Te7O6F30 in R-3, N_Te defect; an ML model of the study of a defect (r²SCAN+rVV10, against HSE06's band edges, with one trapped carrier's self-interaction removed) (remark: further charges may be stable); formation energy of the defect with the Fermi level at mid-gap, under growth conditions that favour it: 6.09 eV
Ge3I4Br2 in Fdd2, Te on I's site; an ML model of the study of a defect (r²SCAN+rVV10, against HSE06's band edges, with one trapped carrier's self-interaction removed) (remark: further charges may be stable); formation energy of the defect with the Fermi level at mid-gap, under growth conditions that favour it: 0.01 eV